A fitted model's guesses for real and hypothetical materials

With ML-r2SCAN+rVV10, we obtain for ML PtSe2/VSe2 a unrelaxed work of separation of 0.30 J/m².
Calculations on amorphous Ca55Al25As20 oxide with ML-HSE06 hybrid DFT (remark: a learned potential made the glass) yield a predicted gap with tail states of 4.77 eV.
With ML-r2SCAN meta-GGA, we obtain for a neutral N vacancy in KHf6Sc4N3 [P63/mmc] (N-rich) a formation energy of 4.54 eV.
With ML-r2SCAN and r2SCAN+rVV10, we obtain for Ag4HgGe2S7 [Cc] an electronic permittivity of 7.20.
Calculations on HfNb2O7 [P21/c] with ML-r2SCAN+rVV10 yield a predicted band gap of 3.23 eV.
With ML-r2SCAN+rVV10, we obtain for Ba28Hf3SbN10 [Amm2] a plasma frequency of 1.07 eV.
Calculations on a (101)-oriented Mg2SnSeI4 surface [Cmcm, orthorhombic] with ML-r2SCAN+rVV10 yield an ionization potential of 5.69 eV.
Calculations on Al(111) on ZrO2(110) (polar orthorhombic hafnia structure) with ML-r2SCAN+rVV10 with HSE06 band edges yield an electron barrier of 1.32 eV.